Machine-learning estimates, not calculations

| Compound | Functional | Remark | Result |
|---|---|---|---|
| P4/nmm LiOH(001) on Cmc21 Rb2Se3(010) | ML-estimated r2SCAN+rVV10 | - | separation work 0.33 J/m^2 |
| Pt(111)–Si-terminated V3Si(111) interface | ML-estimated r2SCAN+rVV10 | this method has passed no lab check, and failed one on pairs that react | ideal work of separation (W_sep) 4.97 J/m^2 |
| La(111)–KCl(110) interface | ML-estimated r2SCAN+rVV10 | this method failed a lab check: a work of adhesion's change between two substrates | ideal work of separation (W_sep) 0.66 J/m^2 |
| Pm-3m Ni3Si(110)/Fm-3m Ni(100) | ML-estimated r2SCAN+rVV10 | - | separation work 4.89 J/m^2 |
| I4/mcm Mo5Ge3(110)/Fm-3m NdSb(100) | ML-estimated r2SCAN+rVV10 | - | separation work 1.94 J/m^2 |
| I4/mmm Y2BiO2(001)/I4/mmm SrGa4(112) | ML-estimated r2SCAN+rVV10 | - | separation work 1.73 J/m^2 |
| I4/mmm MoSi2(110)/I4/mcm Ta2Si(101) | ML-estimated r2SCAN+rVV10 | - | separation work 3.92 J/m^2 |
| P63/mmc Tm(10-10) on Pm-3n V3Sn(100) | ML-estimated r2SCAN+rVV10 | - | separation work 3.04 J/m^2 |